* SbNH2F2 (C2): ML-r²SCAN+rVV10 estimated min. direct gap 4.28 eV